Calculated results with some random noise added

With approximate DFT-HSE06, we obtain for a Cd-site vacancy next to a Cd-site vacancy in zinc blende CdTe in F4̄3m, No. 216 (remark: v_Cd–v_Cd(0) can rearrange into a lower defect; the host may rearrange around v_Cd–v_Cd(0); v_Cd–v_Cd can rearrange into a lower defect) a complex binding energy (energy cost of separating the pair) for V(Cd)× + V(Cd)× → (V(Cd)–V(Cd))× of 1 eV. With approximate DFT-HSE06, we obtain for a Ti-on-Hf substitution next to N at an interstitial site in monoclinic HfO₂ in P2₁/c, No. 14 (remark: Ti_Hf–N_i(+5) may not be converged; Ti_Hf–N_i can rearrange into a lower defect; N_i can rearrange into a lower defect) a complex binding energy (energy cost of separating the pair) for Ti(Hf)• + Nᵢ••• + h⁺ → (Ti(Hf)–Nᵢ)••••• of 1.69 eV. Calculations on In on Ga's site next to a vacancy of Ga in β-Ga2O3 in C2/m with approximate DFT-HSE06 (remark: In_Ga–v_Ga can rearrange into a lower defect; the host may rearrange around v_Ga(-2); v_Ga can rearrange into a lower defect) yield a complex binding energy (energy cost of separating the pair) for In(Ga)× + V(Ga)′′ → (In(Ga)–V(Ga))′′ of 0.11 eV. With approximate DFT-HSE06, we obtain for Ca on Zr's site next to Ga on Zr's site in monoclinic ZrO2 in P21/c (remark: the host may rearrange around Ca_Zr–Ga_Zr(0); the host may rearrange around Ca_Zr(0)) a complex binding energy (energy cost of separating the pair) for Ca(Zr)× + Ga(Zr)× → (Ca(Zr)–Ga(Zr))× of 0.73 eV.